# Values estimated by a neural network for known or invented materials (not simulated directly)

1. VSb2/AlGaAs2(001) stack: ML-r²SCAN areal energy density of the interface 0.86 J/m2
2. Pd(111)/HfSiO4(100) interface: ML-r²SCAN+rVV10 with HSE06 band edges electron barrier height 3.30 eV
3. La3AlTiTe7 (lanthanum aluminum titanium telluride) (P63), V_Ti migration, ion charge: 1, path: the easiest: ML-HSE06 on a learned potential's paths Em 1.31 eV
4. MnRhB2 (manganese rhodium boride) (Pmma): ML-r²SCAN E_f -0.34 eV per atom
5. amorphous In34La32Zn21Ga13 oxide: ML-r²SCAN+rVV10 (remark: a learned potential made the glass) ΔE_form -2.41 eV per atom
6. Pt-Ca compound Pt3Ca (P4/nmm), (111) slab: ML-r²SCAN E_vac − EF 3.86 eV
7. amorphous Si0.6Sc0.4O1.8 on Si3Ge: ML-r²SCAN with hybrid band edges (remark: a learned potential made the glass; this method failed a lab check) electron injection barrier 2.60 eV
8. Fe5Ga2Ge (R-3c): ML-r²SCAN E_f 0.00 eV per atom
9. NbN (niobium nitride) (P-6m2): ML-r²SCAN, quasi-harmonic to first order r2SCAN-calculated average linear thermal expansivity at room temperature 4.4 10⁻⁶/K
10. amorphous Si78Pt22 oxynitride with 31% N: ML-r²SCAN (remark: a learned potential made the glass) static k value 6.75
11. LaSc0.75In0.25O3/YScO3 on NdScO3(001): an ML model of a dielectric-dependent hybrid + SOC (remark: this method failed a lab check) VBO (LaSc0.75In0.25O3 relative to YScO3) -0.08 eV
12. Ba-Ag-Bi compound BaAg3Bi2 (C2/m): ML-r²SCAN+rVV10 ħω_p 2.69 eV
13. a-Si26Ge41S33: ML-r²SCAN+rVV10 (remark: a learned potential made the glass) density ρ 3.41 g/cm^3
14. ZrTaTiO6 (zirconium tantalum titanium oxide) (P42nm), 300 K: ML-r²SCAN+U κ_lat without phonon-isotope scattering 7.1 W/m-K
15. Ir(001) on TaN-ended Ta2N(−12−11) (ε-Fe2N structure): ML-r²SCAN+rVV10 (remark: this method failed a lab check) work of separation (WoS) 5.68 J/m2
16. Ag2MoS4 (silver molybdenum sulfide) (Fddd): ML-DD-r²SCANH with spin-orbit coupling estimated bandgap energy 1.67 eV
17. Pd-Pb-Bi compound PdPbBi (F-43m): ML-r²SCAN rigidity modulus 12.6 GPa
18. CrSi/Ge(110) stack: ML-r²SCAN with HSE06 band edges (remark: this method failed a lab check) electron barrier height 0.53 eV
19. amorphous Nb84La11Si5 oxide: ML-r²SCAN with HSE06's shift (remark: a learned potential made the glass; this method failed a lab check) estimated optical gap E_opt from Tauc extrapolation 4.24 eV
20. largely disordered Mg gate electrode on a-Al2O3: ML-r²SCAN (remark: a learned potential made the glass) unrelaxed work of adhesion 1.93 J/m2
21. Ti (P63/mmc), single ruthenium impurity atom: ML-r²SCAN solution energy referenced to the solute's elemental chemical potential -0.23 eV
22. amorphous Te59Ta19Ni15Al7 oxide: ML-r²SCAN+rVV10 (remark: a learned potential made the glass) modulus of elasticity 58 GPa
23. Ta2C(0001)/IrSb3(110) Schottky contact: ML-r²SCAN+rVV10 with HSE06 band edges (remark: this method failed a lab check) electron barrier height 0.73 eV
24. Co2FeSi(111) on top of rhombohedral InSe(0001): ML-r²SCAN+rVV10 (remark: this method failed a lab check) work of interfacial separation 1.52 J/m2